# Machine-learning estimates for real and hypothetical materials (not first-principles results)

Task: estimate the ML-DD-RSH-CAM result for interstitial H in Li2HgO2 (I4/mmm) (remark: further charges may be stable).
Answer: acceptor level (0/−) above Ev 4.0 eV

Q: What does ML-HSE give for nitrogen incorporated on the oxygen sublattice in LaOPZn (P4/nmm) (remark: further charges may be stable)?
A: The acceptor level (0/−) above Ev is 0.0 eV.

Q: What does ML-HSE give for Rh on P's site in V4Co5P5 (I-4) (remark: further charges may be stable)?
A: The acceptor level (0/−) above Ev is 0.9 eV.

Q: What does ML-r2SCAN with HSE06 band edges give for C on N's site in Zn2GaPN4 (I-4) (remark: further charges may be stable)?
A: The acceptor level (0/−) above Ev is 1.6 eV.